Machine-learning estimates, not calculations

{"compound": "film of Mo2B(001) on Bi(0001)", "method": "ML-r2SCAN+rVV10", "work of separation per unit area [J/m²]": 1.99}
{"compound": "film of CaPtO3(010) on CuBSe2(110)", "method": "ML-r2SCAN+rVV10", "work of separation per unit area [J/m²]": 0.97}
{"compound": "film of Ir(111) on Rb2O(110)", "method": "ML-r2SCAN+rVV10", "remark": "this method failed a lab check: work of separation", "work of separation per unit area [J/m²]": 1.03}
{"compound": "film of Pb(110) on CrSi2(10-10)", "method": "ML-r2SCAN+rVV10", "remark": "this method failed a lab check: work of separation", "work of separation per unit area [J/m²]": 1.77}
{"compound": "film of LaGa2(0001) on LaNi2(100)", "method": "ML-r2SCAN+rVV10", "work of separation per unit area [J/m²]": 2.76}
{"compound": "film of Nb2Se(001) on SmRh(110)", "method": "ML-r2SCAN+rVV10", "work of separation per unit area [J/m²]": 1.89}
{"compound": "film of TiSi(001) on HoHg(110)", "method": "ML-r2SCAN+rVV10", "work of separation per unit area [J/m²]": 2.33}
{"compound": "film of ErSb(100) on ZnTe(100)", "method": "ML-r2SCAN+rVV10", "remark": "this method failed a lab check: work of separation", "work of separation per unit area [J/m²]": 0.89}
{"compound": "film of YCu5(10-10) on SrH2(100)", "method": "ML-r2SCAN+rVV10", "remark": "this method failed a lab check: work of separation", "work of separation per unit area [J/m²]": 1.3}
{"compound": "film of LiPd(10-11) on LiF(100)", "method": "ML-r2SCAN+rVV10", "remark": "this method failed a lab check: work of separation", "work of separation per unit area [J/m²]": 0.56}
{"compound": "film of TaN(10-10) [P-62m] on PrN(100)", "method": "ML-r2SCAN+rVV10", "remark": "this method failed a lab check: work of separation", "work of separation per unit area [J/m²]": 2.47}
{"compound": "film of NiGe(001) on MgAu(110)", "method": "ML-r2SCAN+rVV10", "work of separation per unit area [J/m²]": 1.98}
{"compound": "Fm-3m Ca(111) on R-3m RbNdSe2(0001)", "method": "ML-r2SCAN+rVV10", "remark": "this method failed a lab check: work of separation", "work of separation per unit area [J/m²]": 0.22}
{"compound": "film of YSi(111) on LaInO3(100)", "method": "ML-r2SCAN+rVV10", "remark": "this method failed a lab check: work of separation", "work of separation per unit area [J/m²]": 1.95}
{"compound": "film of Al2TiO5(011) on Ge(111)", "method": "ML-r2SCAN+rVV10", "work of separation per unit area [J/m²]": 0.48}
{"compound": "P4/mmm NbIr(101) on Fm-3m Pd(100)", "method": "ML-r2SCAN+rVV10", "work of separation per unit area [J/m²]": 4.45}